## a-(SiO₂)₀.₉₅₃(Sc₂O₃)₀.₀₄₇
ML-r2SCAN+rVV10 results
remark: a learned potential made the glass
elastic modulus (E): 66 GPa

## amorphous Pt82B10Nb8
ML-r2SCAN results
remark: a learned potential made the glass; the modulus is about 15% above a fully relaxed glass's
elastic modulus (E): 114 GPa

## amorphous Ge26Sb14As10Se50
ML-r2SCAN+rVV10 results
remark: a learned potential made the glass
elastic modulus (E): 23.2 GPa

## amorphous Co60La27Si13 oxide
ML-r2SCAN+rVV10 results
remark: a learned potential made the glass
elastic modulus (E): 82 GPa